Estimates for ideal, clean interfaces

estimated r²SCAN+rVV10 run on P21/c SrBiO3(011) on P63mc InN(10-10) finished: W_sep = 1.2 J/m²
estimated r²SCAN+rVV10 run on P213 PtAl(100) on P63/mmc TaS2(0001) finished: W_sep = 1.2 J/m²
estimated r²SCAN+rVV10 run on YSi2(103) (I41/amd)/AgInS2(101) (I-42d) interface (remark: this method failed a lab check: work of separation) finished: W_sep = 0.9 J/m²
estimated r²SCAN+rVV10 run on R-3m PdCoO2(01-12) on Immm Sr2PdO3(001) (remark: this method failed a lab check: work of separation) finished: W_sep = 0.8 J/m²